Provenance: each value below was estimated by a machine-learned model emulating the named method, and none was calculated or measured. Some random noise has been added.

Property: minimum segregation energy (interface minus semiconductor interior, at the most favourable site); system: the Na_i defect at the plane of contact between Rh2Ge (Co2Si type) and Si (100) (remark: an idealized interface); ML-r²SCAN value: -1.6 eV.
The ML-r²SCAN data give the bulk-to-interface segregation energy for the La3Se4 (relaxed from COD 1537932)/Ge (100) interface with the Zn-on-Ge substitution (remark: an idealized interface) as -1.1 eV.
For one S atom in an interstitial position at the interface that Ge (100) forms with PrYO3 (remark: an idealized interface; a learned potential made the glass), the ML-r²SCAN segregation energy (negative when the best interface site is more stable than a site inside the semiconductor) is -2.9 eV.
Next is an extra Al atom between lattice sites in the interfacial region of Ti0.8Si0.2O2/SiGe (100) (remark: an idealized interface; a learned potential made the glass), where ML-r²SCAN puts the interfacial segregation energy at -4.8 eV.
ML-r²SCAN puts the segregation energy (energy change on moving the dopant from inside the semiconductor to its most stable interface site) for the Gd3Si5 (AlB2 type with ordered vacancies)/Ge (111) interface with an extra W atom between lattice sites (remark: an idealized interface) at -3.7 eV.
